Surrogate-model predictions for materials that may not exist (not calculations)

ML-HSE06 run on zirconium germanate in C2/c, monoclinic, neutral oxygen vacancy (V(O)), under oxygen-rich conditions finished: formation energy = 3.94 eV
ML-RPBE run on Cu1 Pt2 (1 1 0) surface in I4/mmm, tetragonal finished: adsorption energy of OH by RPBE = 0.69 eV
ML-r2SCAN run on solid solution of niobium in gold at a temperature of 550 K finished: free energy of segregation to grain boundaries = -0.20 eV
ML-r2SCAN run on Mn3CoO2As3 in Amm2 finished: plasma frequency = 2.79 eV
ML-HSE06 with spin–orbit coupling run on In0.3125Ga0.6875As0.125Sb0.875/AlSb on Al0.8125Ga0.1875Sb(001) (remark: this method failed a lab check) finished: hole barrier from the first layer into the second = 0.45 eV
ML-r2SCAN, quasi-harmonic to first order run on C2 Ta1 Zr1 in R-3m, rhombohedral finished: mean linear thermal expansion at 300 K by r2SCAN = 5.8 10⁻⁶/K
ML-r2SCAN+rVV10 run on O1 Zr2 (0001) surface in P-3m1, trigonal finished: surface energy = 1.72 J/m2
ML-r2SCAN run on Hf2PdSi2 in P4/mbm finished: plasma frequency = 2.68 eV
ML-r2SCAN run on Ca1 Ge2 Y2 in P4/mbm, tetragonal finished: predicted band gap = 0.00 eV
ML-r2SCAN+rVV10 run on Ba2 I8 In3 Te1 (0 1 0) surface in Ima2, orthorhombic finished: surface energy = 0.19 J/m2
ML-r2SCAN+rVV10 run on Bi3 In3 Y8 in C2, monoclinic finished: formation energy = -0.79 eV/atom
ML-r2SCAN run on amorphous arsenic-tellurium-selenium (24 at.% As, 36 at.% Te and 40 at.% Se) (remark: a learned potential made the glass) finished: static dielectric constant = 19.5